Compound & Symmetry & System & Theory & Result \\
\hline
Sc6Ta3TiAl27Ir13 & C2/c & (110) surface & ML-r2SCAN & ΔE_F* (r2SCAN) -2.37 eV \\
ordered Zr0.5Ti0.5In(112) surface & P4/mmm & - & ML-RPBE & DFT (RPBE) adsorption energy for N* -1.75 eV \\
AlTiGe(001) surface & P4/nmm & - & ML-r2SCAN & ΔE_H* (r2SCAN) 0.07 eV \\
CuTaRh2(111) surface & Fm-3m & - & an ML model of the study of adsorption in HSE06 (starting from r2SCAN's structures) & hydrogen adsorption energy calculated with the HSE06 hybrid functional -0.72 eV \\